Predictions of a model fitted to DFT for materials that may not exist

LaErO3 (space group Pnma); ML-r2SCAN; mean electron mass: 4.5 electron masses
monoclinic Mg5MnNi24O30 (001) surface (space group No. 12); ML-r²SCAN+U; surface energy: 1.49 J/m²
tetragonal Be2GeO4 (space group No. 82); ML-r2SCAN; hole mass: 2.63 m_e
orthorhombic MgO5S2 (space group No. 60); ML-HSE06; electronic permittivity: 2.72
cubic AlMgZn4 (space group No. 216); ML-PBEsol; bulk modulus: 75 GPa
Si(111)/Co2Si interface, with Li segregation; ML-r²SCAN with HSE06 band edges (remark: this method failed a lab check); electron barrier: 0.44 eV
cubic CuMgNiY (space group No. 216); ML-r2SCAN; shear modulus: 30.2 GPa
tetragonal AlMnPt2 (space group No. 139); ML-r2SCAN; predicted band gap: 0.00 eV